Surrogate-model predictions

## polar orthorhombic HfO2, Ru interstitial carrying total charge +4
surrogate r2SCAN results
migration barrier: 3.08 eV

## wurtzite ZnO, Ga_int with charge +1
ML-HSE06 results
migration barrier: 0.83 eV

## Ni (Fm-3m), vacancy-mediated La diffusion, fcc, on Ni's site, paired with a vacancy of Ni
ML-predicted r2SCAN results
rate-limiting migration barrier: 1.7 eV

## GeO2, diffusing C interstitials in charge state 0, rutile
surrogate r2SCAN results
migration energy: 1.8 eV

## ZnS (F-43m), As_S–V_S complex with charge +1, zinc-blende
ML-estimated HSE06 results
migration barrier: 1.9 eV

## BN (P63/mmc), Cr interstitial, q = 0, hexagonal
estimated r2SCAN results
migration enthalpy: 0.24 eV

## α-quartz SiO2, Ga(i) [+1]
estimated r2SCAN results
kinetic barrier to long-range diffusion: 0.32 eV

## GaAs, 0 state of interstitial Pd, zinc-blende
surrogate r2SCAN results
long-range migration barrier: 0.3 eV

## wurtzite GaN, Nb_Ga bound to a nearest-neighbour Ga vacancy with charge -3
ML-estimated r2SCAN results
long-range migration barrier: 2.61 eV

## TiO2 (P42/mnm), Fe atom at an interstitial site carrying total charge +3, rutile
ML-HSE06 results
migration enthalpy: 1.36 eV

## C54 TiSi2, W substituting Si and migrating via a Si vacancy
estimated r2SCAN results
diffusion barrier: 1.73 eV

## In0.5Ga0.5As, with In and Ga in alternate (001) planes (the real alloy is mostly random), interstitial Pt with charge 0
estimated r2SCAN results
rate-limiting migration barrier: 0.4 eV